Estimates from a network trained on simulations for real and hypothetical materials.

1. Ir2Rh5W2 (C2/m, monoclinic): ML-r2SCAN plasma frequency 4.4 eV
2. a-Si19.7Ga6.9Ge6.2Zr1.7O65.5: ML-r2SCAN (remark: a learned potential made the glass) static dielectric constant 5.4
3. AlLiC2O5 (C2/c, monoclinic): ML-r2SCAN shear modulus 40 GPa
4. Li8V16ZnNi7O48 (Pmm2): ML-r2SCAN+U mean electron effective mass 11 m_e
5. FeCuF5 (P-1, triclinic), (001) facet, from the bulk band edges: ML-HSE06 ionization energy 10.0 eV
6. amorphous Hf40Y20Si21Al19 oxide: ML-r2SCAN+rVV10 (remark: a learned potential made the glass) formation energy -3.5 eV/atom
7. amorphous Ge oxynitride with 40% N: ML-r2SCAN (remark: a learned potential made the glass) formation energy -1.4 eV/atom
8. TaLaAs amorphous alloy (atomic ratio Ta:La:As = 67:17:16): ML-r2SCAN (remark: a learned potential made the glass) static dielectric constant 19